Estimates for ideal, clean interfaces

## cubic V3Ge (100) grown on cubic Pt (110)
ML-predicted r²SCAN+rVV10 results
work of separation: 5.64 J/m²

## R-3m Ti5Al2C3(0001) on Pm-3n Nb3Au(110)
ML-predicted r²SCAN+rVV10 results
work of separation: 4.12 J/m²

## Pm-3m TmAu(110) on P63/mmc NiSb(10-11)
ML-predicted r²SCAN+rVV10 results
work of separation: 2.57 J/m²

## orthorhombic Cr3C (001) grown on tetragonal TiAl3 (112)
ML-predicted r²SCAN+rVV10 results
work of separation: 4.47 J/m²

## Pm-3m NdZn(111) on Pm-3m YbIn(111)
ML-predicted r²SCAN+rVV10 results
work of separation: 2.52 J/m²

## hexagonal AuSn (10-10) grown on trigonal La2O2S (0001)
ML-predicted r²SCAN+rVV10 results
remark: this method failed a lab check: work of separation
work of separation: 0.58 J/m²

## Pm-3m LaPd3(111) on P3121 GeO2(10-10)
ML-predicted r²SCAN+rVV10 results
remark: this method failed a lab check: work of separation
work of separation: 2.75 J/m²

## orthorhombic HfSi2 (001) grown on orthorhombic Ag2BaSnSe4 (001)
ML-predicted r²SCAN+rVV10 results
remark: this method failed a lab check: work of separation
work of separation: 1.19 J/m²